Task: estimate the ML-DFT (r2SCAN) result for Zr2MnAlGa4Ru4 (Amm2).
Answer: logarithmic volume derivative of the magnetic moment 0.94

Q: What does ML-r²SCAN+rVV10 give for a (10-11)-oriented surface of CsYbTe2 (R-3m)?
A: The isotropic part of the surface stress tensor (positive for tension) is 0.13 N/m.

Q: What does ML-DFT (r2SCAN) give for Mn7Al19 (P-3m1)?
A: The localised surface plasmon Q factor (−ε_1/ε_2) for 633 nm light is 0.01.

Task: estimate the ML-r²SCAN+rVV10 and r²SCAN result for Ba2TiO4 (P21/m).
Answer: stabilisation energy of the electron polaron 141 meV

Q: What does ML-r²SCAN+rVV10 give for MnNbSe4 (I-4m2)?
A: The ρλ product along the best axis is 24.8 ×10⁻¹⁶ Ω m².

Q: What does ML-r²SCAN+rVV10 give for Si8Sn2GeP (C2/m)?
A: The stiffness matrix element C66 is 41.3 GPa.

Q: What does ML-r²SCAN+rVV10 give for the CoAl(110)/ThO2(111) interface (remark: this method failed a lab check)?
A: The wetting angle is 126 degrees.

Task: estimate the ML-r²SCAN+rVV10 shifted to the HSE06 gap result for Rb10CeTe3As4Se10 (C2/m).
Answer: refractive-index anisotropy at 589 nm 0.64

Q: What does ML-r²SCAN and HSE06 give for CuRuF6 (R-3)?
A: The highest polar longitudinal optical phonon frequency is 667 cm-1.

Q: What does ML-r²SCAN shifted to the HSE06 gap give for LiBeN2H5F4 (Pna21)?
A: The V-number is 93.

Q: What does ML-hybrid DFT (HSE06) give for ordered Na0.75Li0.25CrTe0.5Se1.5 (P2_1/c)?
A: The estimated minimum vertical gap between the valence and conduction bands is 1.22 eV.

Task: estimate the ML-DFT (r2SCAN) result for Cd2ZrO4 (C2/m).
Answer: compressional wave velocity 4.98 km s⁻¹

Q: What does ML-r²SCAN+rVV10 and r²SCAN give for Mg2Bi3BS2O6 (P-1)?
A: The highest polar longitudinal optical phonon frequency is 1362 cm-1.

Task: estimate the ML-DFT (r2SCAN) result for CuMg (Pm-3m).
Answer: imaginary dielectric function ε_2 (interband only) at 1.25 eV 4.66

Q: What does ML-r²SCAN+rVV10 give for RaIn2As2 (P6_3/mmc)?
A: The imaginary dielectric function ε_2 (interband only) at 0.75 eV is 1.41.

Task: estimate the ML-r²SCAN with HSE06 band edges result for Ga_Al in La3AlO6 (Cmc2_1) (Δμ at the growth limit of lowest defect ΔH_f) (remark: further charges may be stable).
Answer: defect formation energy of the 0 charge state for E_F at the valence band edge -0.02 eV